Estimates, from a fitted model

# ML-estimated index of refraction; ML-estimated bandgap [electron-volts]
RbIr3F13, 1.77 1.20
copper(II) iodide, 2.86 1.48
MnO6Pt4Se (space group P2/c), 2.95 1.32
Ba3Fe2Ge3O12, 1.83 2.87
YbClF6, 1.45 3.71
CaF8KSb, 1.35 6.26
Mg0.029Hf0.029Al0.8949Ga0.0471N, 2.15 5.57
Fe2(SeO4)3, 1.91 2.36
La2Na2O10SeYb2, 1.85 3.56
CaK2O4Si, 1.60 5.47
AgSc3As2S2 (space group P-4m2), 3.52 0.70
F3H4MgN, 1.39 9.26
RbTlCl4 (rubidium thallium chloride), 1.67 3.39
AsSeYZn (space group P4/nmm), 3.24 1.45
La6Mg4O18Se3Sn, 2.01 3.82
Ba2ZnSbAs, 3.37 0.81